# Properties predicted by machine learning for materials that may not exist (not first-principles results)

When orthorhombic Al₄InSe₇ (Pmn2₁) is calculated with ML-r2SCAN+rVV10, the electron effective mass is 7.2 mₑ.
When amorphous Si71Sr29 oxynitride with 5% N is calculated with ML-r2SCAN with HSE06's shift (remark: a learned potential made the glass; this method failed a lab check), the predicted optical band gap (Tauc) is 6.02 eV.
We ran ML-DFT-r2SCAN on tetragonal Al₃FeSc₄ (P4/mmm) and found that its formation energy is -0.35 eV atom⁻¹.
We ran ML-DFT-r2SCAN on tetragonal Pd₄Ag₂Ga₃Al₃ (I4₁/a) and found that its formation energy is -0.49 eV atom⁻¹.
We ran ML-r2SCAN+rVV10 on the (101) surface of tetragonal HfP₂Se₆ (P4₂/m) (from the bulk band edges) and found that its valence band maximum below the vacuum level is 5.84 eV.
When orthorhombic RbO₂ (Immm) is calculated with ML-DFT-r2SCAN (remark: without LO-TO splitting), the ω_max(Γ) is 1140 1/cm.
When a Ce_Na center in rhombohedral SmNaSe₂ (R-3m) is calculated with ML-DFT-HSE06 (remark: further charges may be stable; 4f levels left out), the (+/0) charge transition level above the VBM is 2.46 eV.
We ran ML-DFT-r2SCAN on cubic CsFr₂Sb (Fm-3m) and found that its static dielectric constant ε_0 is 16.5.
When orthorhombic Al₅As₃Se₃ (Pmm2) is calculated with ML-r2SCAN and r2SCAN+rVV10, the ε_inf is 6.66.
We ran ML-r2SCAN+rVV10 on Bi/Se site exchange in orthorhombic BiIn₃Al₃Se₁₁ (Ama2) (charge: 0) and found that its ΔE for site exchange of a nearby atom pair is 1.36 eV.
When orthorhombic Pd₄Y₃ (Pmn2₁) is calculated with ML-DFT-r2SCAN, the formation energy is -0.90 eV atom⁻¹.
We ran ML-DFT-r2SCAN on amorphous Te69La31 oxynitride with 28% N (remark: a learned potential made the glass) and found that its E_form is -1.67 eV atom⁻¹.
When the (110) surface of orthorhombic Bi₄La₄K₃ (Immm) is calculated with ML-r2SCAN+rVV10, the work function Φ is 2.34 eV.
When amorphous yttrium silicon aluminum oxynitride (Y₀.₃₅Si₀.₃₃Al₀.₃₂O₀.₉₂₁N₀.₄₉₆) is calculated with an ML model of a learned potential, the density is 3.83 g cm⁻³.
When the (001) surface of tetragonal Pt₂UGe₂ (P4/nmm) is calculated with ML-DFT-r2SCAN, the work function Φ is 4.24 eV.
We ran ML-r2SCAN+rVV10 on an Os(0001)/TiN(001) stack (remark: this method failed a lab check) and found that its interface separation energy is 2.91 J/m^2.
We ran an ML model of a dielectric-dependent hybrid + spin-orbit coupling on K0.5Ag0.5SbO3/NaTaO3 on LSAT(001) (remark: this method failed a lab check) and found that its barrier height for holes going from K₀.₅Ag₀.₅SbO₃ to NaTaO₃ is 0.92 eV.
We ran ML-DFT-r2SCAN on Ta3Nb2V3 (Immm) and found that its Drude plasma frequency is 4.29 eV.
We ran ML-DFT-r2SCAN on rhombohedral Fe₁₇Al₁₇Ca₄ (R-3m) and found that its bulk resistivity at room temperature is 60 μΩ cm.
We ran ML-r2SCAN+rVV10 on the VN(100)–single-layer GaS interface and found that its unrelaxed work of separation W_sep is 0.49 J/m^2.
We ran ML-HSEsol on cubic Tl₂SeCl₆ (Fm-3m) and found that its ε_inf is 4.48.
When the (001) surface of Mn3V5Cr3WO25 (P-1) is calculated with ML-DFT-r2SCAN, the valence band maximum below the vacuum level is 6.36 eV.
We ran ML-r2SCAN+rVV10 on amorphous Si74P13Ca13 oxide (remark: a learned potential made the glass) and found that its density is 2.38 g cm⁻³.
We ran ML-DFT-HSE06 on amorphous Si72La20Sc8 oxide (remark: a learned potential made the glass) and found that its predicted bandgap energy with band tails included is 5.80 eV.